Estimated by a model fitted to DFT

cubic ErAuSn(110) with a monoclinic Ni5Ge3(100) overlayer by ML-predicted r2SCAN+rVV10 (remark: this method failed a lab check: work of separation) => work of separation (WoS) 2.82 J/m²
I41/amd Sn(100) on Fm-3m NdS(100) by ML-predicted r2SCAN+rVV10 => work of separation (WoS) 1.19 J/m²
orthorhombic TlAgTe(001) with a cubic FeRh(110) overlayer by ML-predicted r2SCAN+rVV10 (remark: this method failed a lab check: work of separation) => work of separation (WoS) 1.63 J/m²
tetragonal Zr2Ni(211) with an orthorhombic NiB(010) overlayer by ML-predicted r2SCAN+rVV10 => work of separation (WoS) 4.03 J/m²
Fm-3m TaN(100) on I4/mmm Sr2ZnN2(001) by ML-predicted r2SCAN+rVV10 (remark: this method failed a lab check: work of separation) => work of separation (WoS) 1 J/m²
I41/amd Sn(110) on Pnma P2O5(100) by ML-predicted r2SCAN+rVV10 (remark: this method failed a lab check: work of separation) => work of separation (WoS) 0.24 J/m²
cubic Cu3TaSe4(100) with an orthorhombic SrRuO3(010) overlayer by ML-predicted r2SCAN+rVV10 (remark: this method failed a lab check: work of separation) => work of separation (WoS) 1.13 J/m²
orthorhombic WP2(010) with an orthorhombic SrSn(010) overlayer by ML-predicted r2SCAN+rVV10 => work of separation (WoS) 1.29 J/m²
rhombohedral ZnGeO3(0001) with a tetragonal Ni3P(110) overlayer by ML-predicted r2SCAN+rVV10 (remark: this method failed a lab check: work of separation) => work of separation (WoS) 0.94 J/m²
tetragonal Ca4As2O(103) with an orthorhombic Cu3Al(100) overlayer by ML-predicted r2SCAN+rVV10 (remark: this method failed a lab check: work of separation) => work of separation (WoS) 1.78 J/m²
Pm-3m HfIr3(100) on P63/mmc WS2(0001) by ML-predicted r2SCAN+rVV10 (remark: this method failed a lab check: work of separation) => work of separation (WoS) 1.66 J/m²
orthorhombic CaSO4(001) with a rhombohedral CuInO2(11-20) overlayer by ML-predicted r2SCAN+rVV10 => work of separation (WoS) 0.48 J/m²